Calculated results with some random noise added

approximate HSE06 predicts that a La_Hf substitution next to a Si_Hf substitution in m-HfO2 (remark: some electrons of La_Hf–Si_Hf(-3) may be the host's own; some electrons of Si_Hf(-2) may be the host's own) has a reaction energy gain for La_Hf(-1) + Si_Hf(-2) → La_Hf–Si_Hf(-3) of 0.13 eV.